Machine-learning estimates, not calculations

At the ML-estimated HSE06 level, Cd on La's site next to Mg on Al's site in rhombohedral LaAlO3 shows an energy released by the reaction Cd_La(-1) + Mg_Al(-1) → Cd_La–Mg_Al(-2) of 0.06 eV.
At the ML-estimated HSE06 level, an interstitial H atom adjacent to the Ni interstitial in θ-Al2O3 shows a defect-pair binding energy for H_i(+1) + Ni_i(0) → H_i–Ni_i(+1) of 0.56 eV.
According to surrogate HSE06, the F_Te-Sn_Cd pair in zinc-blende CdTe has a binding energy evaluated at the valence band's top of -0.36 eV.
According to ML-predicted HSE06, Lu substituting for Hf paired with W on the Hf site in HfO2 [Pca21] has a binding energy of the neutral pair of 3.15 eV.
At the ML-predicted HSE06 level, a complex of silver replacing a germanium atom and manganese at a germanium site in quartz-type GeO2 shows a complex binding energy for total charge -3 of 0.45 eV.
According to estimated HSE06, Sn on Ga's site next to interstitial F in β-Ga2O3 has a charge-conserving binding energy for Sn_Ga(+1) + F_i(-1) → Sn_Ga–F_i(0) of 0.63 eV.
At the ML-HSE06 level, tin on the tungsten site beside substitutional carbon on the tungsten sublattice in 2H-WS2 shows a complex binding energy, C_W(0) + Sn_W(0) → C_W–Sn_W(0) of 0.55 eV.
According to ML-HSE06, Zn at a site normally held by In directly beside Na at an interstitial site in bixbyite In2O3 has a neutral-state association energy of 2.56 eV.
At the ML-estimated HSE06 level, interstitial Cl beside Ti substituting for Sn in litharge-type SnO shows an energy lowering upon pairing, Ti_Sn(0) + Cl_i(-1) → Ti_Sn–Cl_i(-1) of 0.36 eV.
According to surrogate HSE06, O on Se's site next to Ti on W's site in 2H-WSe2 [P63/mmc] has a defect-pair binding energy for O_Se(0) + Ti_W(0) → O_Se–Ti_W(0) of 0.4 eV.
At the ML-predicted HSE06 level, Cu on Ga's site next to a vacancy of Ga in wurtzite GaN shows a fixed-charge binding energy (q = 0) of 1.41 eV.
According to ML-HSE06, the nearest-neighbour pair of the Ru-on-C substitution and P at a site normally held by C in 4H-SiC has a binding energy (positive if they attract) (P_C(+1) + Ru_C(-1) + e⁻ → P_C–Ru_C(-1)) of 0.43 eV.
At the ML-estimated HSE06 level, the Ga_La-O_i complex in hexagonal La2O3 [P-3m1] shows a binding energy of the complex formed via Ga_La(-2) + O_i(-2) → Ga_La–O_i(-4) of 0.16 eV.
According to ML-HSE06, the Ni_Ti substitutional defect paired with Te substituting for O at nearest-neighbour distance in rutile TiO2 [P42/mnm] has a stabilization energy of the pair in Ni_Ti(-2) + Te_O(0) → Ni_Ti–Te_O(-2) of 0.52 eV.
According to surrogate HSE06, Te substituting for Si and a single Pd atom replacing Si on neighbouring sites in diamond cubic Si [Fd-3m] has a complex binding energy for total charge +1 of 1.34 eV.
At the ML-predicted HSE06 level, gallium replacing a silicon atom paired with silicon substituting for nitrogen in beta-Si3N4 shows an energy released by the reaction Ga_Si(0) + Si_N(+1) → Ga_Si–Si_N(+1) of 2.18 eV.
According to surrogate HSE06, a nearest-neighbor pair of a Na interstitial and a N_As substitution in zinc-blende GaAs has a binding energy (positive if they attract) (N_As(0) + Na_i(+1) → N_As–Na_i(+1)) of -0.13 eV.
At the ML-estimated HSE06 level, an extra, interstitial Mn atom beside a H atom at an interstitial site in cubic BN shows a complex binding energy for total charge +1 of 2.35 eV.
At the ML-predicted HSE06 level, the V_In-Li_i complex in zinc-blende InP [F-43m] shows a fixed-charge binding energy for v_In(-3) + Li_i(+1) → v_In–Li_i(-2) of 1.69 eV.
According to ML-predicted HSE06, a complex of Sb at a Zn site and a vacant Zn site in wurtzite ZnO has a binding energy at E_F = the conduction band's bottom of 1.34 eV.
At the estimated HSE06 level, an interstitial Na atom with one F atom in place of a host Si atom as its nearest neighbour in SiGe, ordered as zinc blende (the real alloy is random) shows a binding energy associated with F_Si(-1) + Na_i(+1) + e⁻ → F_Si–Na_i(-1) of 1.32 eV.
At the ML-HSE06 level, the Nb_Sc-Si_Sc pair in bixbyite Sc2O3 shows a defect-pair binding energy for Nb_Sc(-1) + Si_Sc(-1) → Nb_Sc–Si_Sc(-2) of 0.33 eV.
According to estimated HSE06, a Ba atom occupying a Mo site next to O substituting for S in 2H-MoS2 [P63/mmc] has a binding energy associated with Ba_Mo(-1) + O_S(0) → Ba_Mo–O_S(-1) of 1.17 eV.
According to ML-estimated HSE06, the As_Zr-Na_Zr complex in monoclinic ZrO2 has a pair binding energy (As_Zr(-1) + Na_Zr(-3) → As_Zr–Na_Zr(-4)) of -0.1 eV.